ML-r2SCAN predicts that a pair of Ga_Ni and Ni_Ga antisite defects in Y6Ga5CuNi3 (space group Immm) (charge: 0) has an antisite pair formation energy (nearby sites) of 0.6 eV.

ML-r2SCAN+rVV10 gives (Al2O3)0.361(SrO)0.367(CaO)0.272 glass (remark: a learned potential made the glass) a formation energy E_f of -3.3 eV/atom.

ML-r2SCAN+rVV10 with HSE06 band edges gives the BaZrO3(100)/SrV2O6(100) interface a VBO (BaZrO3 − SrV2O6) of 2.8 eV.

ML-r2SCAN predicts that PdCoO2 on β-Ga2O3(100) has a γ_int of 0.3 J/m2.

ML-HSE06 predicts that an yttrium-on-calcium substitution in SrCaZnP2 (space group Cmc21) (remark: further charges may be stable) has a charge-state transition level (+1/0) referenced to the VBM of 1.0 eV.

ML-r2SCAN with hybrid band edges predicts that Hf0.8Sr0.2O1.54N0.17 on ML MoS2 (remark: a learned potential made the glass; this method failed a lab check) has a conduction-band offset ΔE_c (barrier for electrons) of 2.9 eV.

ML-r2SCAN gives tetragonal As2O5 an ε_elec from r2SCAN of 3.4.

ML-r2SCAN predicts that SrNi2Ir (space group Pmmn) has a modulus of elasticity in shear of 35 GPa.

ML-r2SCAN predicts that CuCrSnS4 (space group Imma) has a K_0 of 87 GPa.

ML-r2SCAN predicts that YbLu28Ga3O48 (space group P-1) has a modulus of elasticity in shear of 74 GPa.

ML-r2SCAN+rVV10 predicts that (SnO2)0.582(Al2O3)0.284(Ga2O3)0.135 glass (remark: a learned potential made the glass) has a density ρ of 5.3 g/cc.

ML-r2SCAN gives amorphous Ga47Al42Ti11 oxide (remark: a learned potential made the glass) an energy of formation of -2.7 eV/atom.